Output of a DFT surrogate (not calculations):

Sr2NiAs3Ge4 (P-4m2) | ML-DFT-r2SCAN | plasma frequency: 4.3 eV
Rh6Sn3Fe3Zn5Al (R3m, rhombohedral) | ML-DFT-r2SCAN | plasma frequency: 3.1 eV